Machine-learning estimates, not calculations

Formula; Case; Theory; Binding energy Eb (positive if bound) for (Sr_In–O_i)• formed from Sr_In′ + O_i•• [eV]
bixbyite In2O3; complex of a Sr atom occupying an In lattice site and a native O interstitial; ML-estimated hybrid DFT (HSE06); 1.54